platinum (Pt), Ptᵢ diffusion, path: the easiest by ML-r2SCAN on a learned potential's paths -> migration energy 0.7 eV
Cu₃CaSr₂As₄ (P4̄m2) by ML-r2SCAN -> heat of formation -0.8 eV atom⁻¹